1. Ge2Nb4O11 (space group P43, No. 78): ML-TASK predicted band gap 0.74 eV
2. amorphous 48.1Ta2O5-43SiO2-8.9ZrO2 (mol%): ML-r2SCAN+rVV10 (remark: a learned potential made the glass) density 5.88 g/cm³
3. Cd2Si2As3P(110) slab (space group C2, No. 5): ML-DFT-r2SCAN surface energy 0.71 J/m²
4. PtBa4Se3 (space group I4/mmm, No. 139), selenium-site nitrogen: ML-DD-RSH-CAM (remark: further charges may be stable) transition level above valence band (0/-1) 2.16 eV
5. Ge with a Nb0.6Hf0.4O1.4N0.6 overlayer: ML-r2SCAN with hybrid band edges (remark: a learned potential made the glass; this method failed a lab check) electron barrier 0.85 eV
6. NbCeKO5 (space group C2/c, No. 15): ML-DFT-r2SCAN predicted band gap 2.48 eV
7. C6O10N10F2 (space group P21/c, No. 14), carbon-site germanium: an ML model of the study of a defect (r2SCAN+rVV10, against HSE06's band edges, with one trapped carrier's self-interaction removed) (remark: further charges may be stable) defect's formation energy in mid-gap, under the growth that favours it 1.68 eV
8. Y4Er3Si2Ag2Ge4 (space group P21, No. 4): ML-DFT-PBEsol resistivity at 300 K 109 μΩ cm
9. K5CsI6 (space group C2/m, No. 12): ML-r2SCAN+rVV10 hole mass 2.47 m_e
10. In5PdCa6 (space group I4/mmm, No. 139): ML-DFT-r2SCAN plasma frequency 5.08 eV
11. Ru2Ni2VNbTiMg (space group Fm-3m, No. 225): ML-DFT-r2SCAN plasma frequency 2.13 eV
12. amorphous In26Ge49Se25: ML-r2SCAN+rVV10 (remark: a learned potential made the glass) density 5.57 g/cm³
13. SnGe7Te8 (space group R3m, No. 160), germanium-site aluminum: ML-r2SCAN+rVV10 with HSE06 band edges (remark: further charges may be stable) transition level above valence band (0/-1) 0.17 eV
14. Rh3Pt5Ni7GaTi8 (space group P3m1, No. 156): ML-DFT-r2SCAN predicted band gap 0.00 eV
15. Al2GaLiAs2Se2 (space group P-4m2, No. 115): ML-DFT-r2SCAN electronic permittivity by r2SCAN 6.73
16. Bi2Ru2O7(100)/Sr3GeO(010) stack: ML-r2SCAN+rVV10 (remark: this method failed a lab check) work of separation 2.08 J/m²
17. K3Sb4 (space group Fdd2): ML-r2SCAN+rVV10 energy of formation -0.48 eV per atom
18. ErAs/3C-SiC(110) contact: ML-DFT-r2SCAN interface energy 2.77 J/m²
19. Mg2BaP2 (space group I4/mmm, No. 139): ML-DFT-HSE06 predicted band gap 1.38 eV
20. Ru3Sr12O17 (space group Immm, No. 71): ML-DFT-r2SCAN bulk modulus 112 GPa
21. TaC(100)/Si2N2O(110) stack: ML-r2SCAN+rVV10 (remark: this method failed a lab check) work of separation 1.68 J/m²
22. Ir3Sn5Ge (space group C2/m): ML-DFT-r2SCAN resistivity at 300 K 82 μΩ cm
23. Zn3In2O6 (space group C2/m): ML-DFT-r2SCAN (remark: without LO-TO splitting) top optical phonon 606 cm⁻¹
24. Sn3GeB4O12 (space group P-31m, No. 162): ML-DFT-r2SCAN (remark: without LO-TO splitting) top optical phonon 1325 cm⁻¹
25. BiBa2NaSe (space group P63/mmc, No. 194): ML-r2SCANh static permittivity 16.2
26. Hg2Mn5Ce2Li4O16 (space group P2/m, No. 10): ML-r2SCAN+U hole mass 2.41 m_e
27. WMo2Te6 (space group P-6m2): ML-DFT-r2SCAN hole mass 1.14 m_e
28. Ca3Mg2SnC3O13 (space group P-3): ML-DFT-r2SCAN electronic permittivity by r2SCAN 2.99
29. Ir3Fe3In4Zn17 (space group R-3, No. 148): ML-DFT-r2SCAN bulk modulus 105 GPa
30. Ti3SiC2/AlGaSb2(110) contact: ML-DFT-r2SCAN interface energy -0.18 J/m²
31. FeAuZr (space group P63/mmc, No. 194): ML-DFT-r2SCAN energy of formation -0.22 eV per atom
32. junction between In0.125Al0.3125Ga0.5625P and Ga0.375In0.625As, coherently strained to (001)-oriented GaAs: ML-HSE06 + SOC (remark: this method failed a lab check) hole barrier from the first layer into the second -0.73 eV